All values below are estimates from a machine-learned model of what the named method would give, not calculations or measurements. Some random noise has been added.

[estimated HSE06] The binding energy (energy released when two neutral defects form a neutral pair) for one Ru atom in an interstitial position immediately neighbouring one Co atom in an interstitial position in bulk hexagonal BN is 2.4 eV.
Entry for the 1NN complex of an interstitial Mo atom with the vanadium interstitial in GaSb: estimated HSE06 defect-pair binding energy (all species neutral, positive for attraction) = 2.2 eV.
Estimated HSE06 predicts the pair stabilization energy (energy saved by combining two neutral defects into a neutral complex) for a pair of adjacent defects in bixbyite In2O3 comprising the Au interstitial and one Nb atom in place of a host In atom to be 0.84 eV.
According to estimated HSE06, the neutral-pair binding energy for cubic BN with a single Cl atom replacing N sitting right next to one Co atom in an interstitial position equals 0.9 eV.
Evaluating the neutral-state binding energy for the nearest-neighbour pair of a single Li atom replacing W and an extra Li atom on the monolayer in monolayer WS2 with estimated HSE06 gives 2.5 eV.
Note that the estimated HSE06 pair binding energy for a pair of adjacent defects in cubic BN comprising a single Ru atom replacing B and a single H interstitial (remark: all defects neutral) is about 0.6 eV.
Density functional theory with estimated HSE06 puts the binding energy (cost of moving the two defects far apart, all species neutral) for SiC (F-43m) with one Ni atom in place of a host Si atom sitting right next to Pt on the Si sublattice at 1.0 eV.
The defect-pair binding energy that estimated HSE06 assigns to the Si_O substitutional defect and the N_i defect on neighbouring sites in InGaZnO4 (remark: all defects neutral) is 6.28 eV.
Result for P at a site normally held by O adjacent to an extra Au atom between lattice sites in crystalline InGaZnO4, with Ga and Zn ordered in rows, estimated HSE06 level, neutral-pair binding energy (positive when the pair is more stable than its separate neutral parts): 1.0 eV.
At the estimated HSE06 level, the defect-pair binding energy (all species neutral, positive for attraction) for a complex of substitutional Sb on the O site and an extra Cu atom between lattice sites at nearest-neighbour separation in wurtzite BeO is about 4.9 eV.
Next is the La-on-Hf substitution with a single Au interstitial as its nearest neighbour in Hf0.5Zr0.5O2 in hafnia's polar orthorhombic form, with Hf and Zr in alternate (001) planes, where estimated HSE06 puts the neutral binding energy (referenced to the two isolated neutral defects, positive if pairing is favoured) at 1.4 eV.
System: a pair of adjacent defects in Hf0.5Zr0.5O2 in hafnia's polar orthorhombic form, with Hf and Zr in alternate (001) planes comprising Ba on the Zr sublattice and Sb on the Hf sublattice; functional: estimated HSE06; binding energy (drop in energy from two distant neutral defects to one neutral pair): about 4.8 eV.
Estimated HSE06 puts the neutral complex binding energy for the O monovacancy in the first coordination shell of As occupying one Al site in θ-Al2O3 at about 3.27 eV.
For a system consisting of Ge at a site normally held by Ga paired with one S atom in place of a host P atom at nearest-neighbour distance in zinc-blende GaP, the estimated HSE06 neutral-state binding energy is about 0.0 eV.
System: Sn at a site normally held by Y as a nearest neighbour of vanadium at an interstitial site in Y2O3; functional: estimated HSE06; complex binding energy (sum of the two neutral formation energies minus that of the neutral pair): 1.4 eV.
For Na on the La sublattice adjacent to an extra F atom between lattice sites in LaAlO3, the binding energy (energy released when two neutral defects form a neutral pair) expected from estimated HSE06 is 1.0 eV.
